# Properties predicted by machine learning for materials that may not exist (not calculations)

With ML-DFT (r2SCAN), we obtain for Sc1 Si1 Ti1 in #186 a volume of 18.0 Å³ per atom. Calculations on Ag2 As1 Nb1 O6 in #12 with ML-r2SCAN shifted to the HSE06 gap yield a birefringence at long wavelengths of 0.084.